Properties predicted by machine learning.

Calculations on In vacancy in Ga3InO6 in P-1 (in the growth that favours it most) with ML-r²SCAN with HSE06 band edges (remark: further charges may be stable) yield a defect formation energy at mid-gap of 5.95 eV.
Calculations on the (201) facet of orthorhombic PtSn intermetallic in Cmme with ML-r2SCAN yield a H adsorption energy (r2SCAN) of -0.29 eV.
With ML-r²SCAN+rVV10, we obtain for rhombohedral lead magnesium fluoride PbMgF6 in R-3 a shear elastic modulus of 30.3 GPa.
Calculations on monoclinic V3SnBiPdO13 in Cm with ML-r²SCAN+U yield an average electron effective mass of 2.74 m₀.
With ML-r2SCAN, we obtain for the (110) facet of triclinic holmium chromium boride HoCr2B6 in P-1 a F adsorption energy (r2SCAN) of -2.25 eV.
With ML-LDA, we obtain for orthorhombic lanthanum manganese antimonide LaMnSb3 in Pbcm an incompressibility of 77 GPa.
Calculations on monoclinic lithium lanthanum yttrium selenide Li3LaY2Se6 in C2/m (at 300 K) with ML-r2SCAN yield a monoisotopic lattice thermal conductivity of 1.47 W/mK.
With ML-r2SCAN, we obtain for the (10-10) facet of hexagonal Ir6Sn5Bi intermetallic in P-62m an E_surf of 1.32 J m⁻².
Calculations on triclinic Tl4Al2SiTe2S5 in P-1 with ML-HSE06 yield an ion-clamped dielectric constant of 6.71.
Calculations on the indium–rubidium anti-site defect pair in monoclinic rubidium thallium indium oxide Rb2TlInO4 in P2/m (charge: 0) with ML-r2SCAN yield a formation energy of a pair of neighbouring anti-site defects of 2.66 eV.
With ML-r2SCAN, we obtain for trigonal sodium nickel sulfide NaNi2S3 in P-3m1 an average electron effective mass of 0.54 m₀.
With ML-r²SCAN+rVV10 with HSE06 band edges, we obtain for the Ag(001)/CaSnO3(001) interface a Schottky barrier Φ_n of 0.89 eV.
With ML-r2SCAN, we obtain for Sr3Al6GeS14 in P-1 (remark: without LO-TO splitting) a top zone-centre optical mode of 513 1/cm.
With ML-r²SCAN+rVV10 on a learned potential's paths, we obtain for Sc migration by the vacancy mechanism in AgSc2O2(PO4) in P-1 (charge: 2, path: the easiest) a diffusion barrier of 2.02 eV.
Calculations on the junction between GaSb and AlSb0.1875As0.8125, pseudomorphic on GaAs(001) with ML-HSE06 with spin–orbit coupling (remark: this method failed a lab check) yield a CBO (AlAs0.8125Sb0.1875 − GaSb) of -0.15 eV.
Calculations on an a-Be0.7Hf0.3O1.3/GaN gate stack with ML-r²SCAN with hybrid band edges (remark: a learned potential made the glass; this method failed a lab check) yield a conduction band discontinuity (barrier for electrons) of 2.47 eV.
Calculations on orthorhombic silver magnesium tin sulfide Ag2MgSnS4 in Cmcm (at 300 K) with ML-r²SCAN+rVV10 yield a monoisotopic lattice thermal conductivity of 0.64 W/mK.
With ML-r2SCAN, we obtain for Sc2Pd3Zn in P-3m1 a heat of formation of -0.82 eV/atom.
Calculations on monoclinic calcium thorium nitride CaThN2 in P21/c with ML-HSE06 yield an ion-clamped dielectric constant of 6.26.
Calculations on the oxygen–selenium anti-site defect pair in rhombohedral Gd6Sc15Te8Se3O15 in R3m (charge: 0) with ML-r2SCAN yield a formation energy of a pair of neighbouring anti-site defects of 1.62 eV.
With ML-r2SCAN, we obtain for the Ru host with H solute at T = 500 K a Gibbs energy of GB segregation of -0.51 eV.
With ML-r2SCAN, we obtain for orthorhombic BaMg2In3 intermetallic in Cmcm a Drude plasma frequency of 3.39 eV.
Calculations on amorphous Ge0.23As0.11Te0.29Se0.37 with ML-HSE06 (remark: a learned potential made the glass) yield a predicted band gap E_g excluding band-tail states of 1.72 eV.
Calculations on an isolated Ti solute atom in body-centered tetragonal In with ML-r2SCAN yield an impurity solution energy relative to its pure element of 0.28 eV.
With ML-r2SCAN, we obtain for triclinic C8H7IO2Ru in P-1 a r2SCAN electronic dielectric constant of 3.44.
Calculations on the junction between AlSb and Ga0.625In0.375As, pseudomorphic on AlAs0.0625Sb0.9375(110) with ML-HSE06 with spin–orbit coupling (remark: this method failed a lab check) yield a CBO (In0.375Ga0.625As − AlSb) of -1.52 eV.
With ML-HSE06, we obtain for tetragonal Y2HfN2S2 in I4/mmm an ion-clamped dielectric constant of 7.10.
With ML-r2SCAN, we obtain for the (011) facet of orthorhombic chromium hafnium titanium oxide CrHfTiO7 in Pbcm an ionization potential of 8.08 eV.
With ML-r2SCAN, we obtain for the (11-20) surface of SmNiO3 in R-3 an E_surf of 1.31 J m⁻².
With ML-r2SCAN, we obtain for orthorhombic YNi5Sn2 intermetallic in Immm a Drude plasma frequency of 3.47 eV.
With ML-r2SCAN, we obtain for the boron–yttrium anti-site defect pair in hexagonal yttrium boride YB2 in P6/mmm (charge: 0) a formation energy of a pair of neighbouring anti-site defects of 10.78 eV.
With ML-r2SCAN, we obtain for monoclinic gadolinium zirconium oxide Gd2Zr2O7 in P21/c (remark: without LO-TO splitting) a top zone-centre optical mode of 809 1/cm.